Values estimated by a neural network for materials that may not exist (not calculations).

[ML-r²SCAN with HSE06 band edges] Sr3Po2O7 [I4/mmm], interstitial O, in the growth that favours it most (remark: further charges may be stable): formation energy (EF = Eg/2) = 0.29 eV
[ML-r²SCAN+rVV10 with HSE06 band edges] ordered Hg0.25Mg0.75Te [P-4m2], magnesium-site nickel, growth conditions giving the lowest defect formation energy (remark: further charges may be stable): formation energy (EF = Eg/2) = 0.88 eV
[ML-r²SCAN+rVV10 with HSE06 band edges] Ag2SnTe2Se [Cmc2_1], selenium-site nickel, growth conditions giving the lowest defect formation energy (remark: further charges may be stable): formation energy (EF = Eg/2) = 1.58 eV
[an ML model of the study of a defect (r²SCAN+rVV10, against HSE06's band edges)] Ba3SiS5 [Pnma], silicon-site phosphorus (remark: further charges may be stable): ΔEf of the defect at midgap under optimal growth conditions for its formation = 0.34 eV
[ML-r²SCAN with HSE06 band edges] CuAl4O7 [C2/m], Al vacancy, in the growth that favours it most (remark: further charges may be stable): formation energy (EF = Eg/2) = 3.15 eV
[ML-r²SCAN with HSE06 band edges] AgScSe2 [R-3m], scandium on the selenium site, growth conditions giving the lowest defect formation energy (remark: further charges may be stable): formation energy (EF = Eg/2) = 4.63 eV
[ML-r²SCAN with HSE06 band edges] CaZn3O4 [Cm], interstitial Zn, in the growth that favours it most (remark: further charges may be stable): formation energy (EF = Eg/2) = -0.59 eV
[ML-r²SCAN with HSE06 band edges] TlGa7As8 [F-43m], arsenic on the thallium site, growth conditions giving the lowest defect formation energy (remark: further charges may be stable): formation energy (EF = Eg/2) = 0.99 eV
[ML-r²SCAN with HSE06 band edges] ordered Ga0.25Al1.75O3 [R-3], gallium on the aluminum site, growth conditions giving the lowest defect formation energy (remark: further charges may be stable): formation energy (EF = Eg/2) = 0.23 eV
[ML-r²SCAN with HSE06 band edges] c-BN, lithium interstitial defect, growth conditions giving the lowest defect formation energy (remark: further charges may be stable): formation energy (EF = Eg/2) = 4.68 eV
[ML-r²SCAN with HSE06 band edges] Ca3Ge4 [P6_3/m], germanium-site antimony, growth conditions giving the lowest defect formation energy (remark: further charges may be stable): formation energy (EF = Eg/2) = 0.65 eV
[ML-r²SCAN with HSE06 band edges] Mg5OS4 [I-4m2], magnesium on the sulfur site, growth conditions giving the lowest defect formation energy (remark: further charges may be stable): formation energy (EF = Eg/2) = 1.64 eV
[ML-r²SCAN+rVV10 with HSE06 band edges] Ba2AlGeN [P21/m], N on Ge's site, in the growth that favours it most (remark: further charges may be stable): formation energy (EF = Eg/2) = 1.92 eV
[ML-r²SCAN with HSE06 band edges] ordered BeGe0.5Si0.5As2 [I-4], beryllium-site lithium, growth conditions giving the lowest defect formation energy (remark: further charges may be stable): formation energy (EF = Eg/2) = 0.64 eV
[ML-r²SCAN with HSE06 band edges] Sr2SnMoO6 [P-1], oxygen-site fluorine, growth conditions giving the lowest defect formation energy (remark: further charges may be stable): formation energy (EF = Eg/2) = 0.60 eV
[ML-r²SCAN with HSE06 band edges] ordered Cd0.5Zn0.5S [P-4m2], cadmium-site lithium, growth conditions giving the lowest defect formation energy (remark: further charges may be stable): formation energy (EF = Eg/2) = 0.09 eV
[ML-r²SCAN with HSE06 band edges] SnO2 [Pbcn], oxygen-site fluorine, growth conditions giving the lowest defect formation energy (remark: further charges may be stable): formation energy (EF = Eg/2) = -1.27 eV
[ML-r²SCAN with HSE06 band edges] SrGaAlS4 [P4/nbm], copper interstitial defect, growth conditions giving the lowest defect formation energy (remark: further charges may be stable): formation energy (EF = Eg/2) = 0.79 eV
[ML-r²SCAN with HSE06 band edges] TiGeO4 [Cmmm], Ni on O's site, in the growth that favours it most (remark: further charges may be stable): formation energy (EF = Eg/2) = 1.07 eV
[an ML model of the study of a defect (r²SCAN+rVV10, against HSE06's band edges)] Y3MnAlS7 [C2/m], manganese-site iron (remark: further charges may be stable): ΔEf of the defect at midgap under optimal growth conditions for its formation = 0.45 eV
[ML-r²SCAN with HSE06 band edges] Pb2Nb2O7 [Cmc21], Cu on Pb's site, in the growth that favours it most (remark: further charges may be stable): formation energy (EF = Eg/2) = 1.12 eV
[an ML model of the study of a defect (r²SCAN, against HSE06's band edges, with one trapped carrier's self-interaction removed)] KCuThS3 [Cmcm], copper-site sodium (remark: further charges may be stable): ΔEf of the defect at midgap under optimal growth conditions for its formation = 0.96 eV
[ML-r²SCAN+rVV10 with HSE06 band edges] Ag2Al2OSe3 [C2], Si on Al's site, in the growth that favours it most (remark: further charges may be stable): formation energy (EF = Eg/2) = 1.21 eV
[ML-r²SCAN with HSE06 band edges] LiInMo3O8 [P3m1], V on Li's site, in the growth that favours it most (remark: further charges may be stable): formation energy (EF = Eg/2) = 0.68 eV
[an ML model of the study of a defect (r²SCAN+rVV10, against HSE06's band edges)] Sn3O4F4 [C2/c], fluorine vacancy (remark: further charges may be stable): ΔEf of the defect at midgap under optimal growth conditions for its formation = -0.24 eV
[an ML model of the study of a defect (r²SCAN, against HSE06's band edges)] Ti7Sn3O20 [Cmmm], oxygen-site bromine (remark: further charges may be stable): ΔEf of the defect at midgap under optimal growth conditions for its formation = 1.58 eV
[ML-r²SCAN with HSE06 band edges] Ge(SO3)2 [P2_1/c], germanium-site selenium, growth conditions giving the lowest defect formation energy (remark: further charges may be stable): formation energy (EF = Eg/2) = 1.44 eV
[ML-r²SCAN+rVV10 with HSE06 band edges] HgPdCl6 [P-31c], hydrogen interstitial defect, growth conditions giving the lowest defect formation energy (remark: further charges may be stable): formation energy (EF = Eg/2) = 0.61 eV
[an ML model of the study of a defect (r²SCAN, against HSE06's band edges)] sillenite-type Bi12GeO20, hydrogen interstitial defect (remark: further charges may be stable): ΔEf of the defect at midgap under optimal growth conditions for its formation = 0.27 eV
[ML-r²SCAN with HSE06 band edges] InScP2 [R3m], phosphorus on the indium site, growth conditions giving the lowest defect formation energy (remark: further charges may be stable): formation energy (EF = Eg/2) = 1.58 eV
[ML-r²SCAN with HSE06 band edges] Nd2O3 [R-3], hydrogen interstitial defect, growth conditions giving the lowest defect formation energy (remark: further charges may be stable): formation energy (EF = Eg/2) = 0.78 eV
[ML-r²SCAN+rVV10 with HSE06 band edges] YSiSe3 [P-31m], Si vacancy, in the growth that favours it most (remark: further charges may be stable): formation energy (EF = Eg/2) = 2.20 eV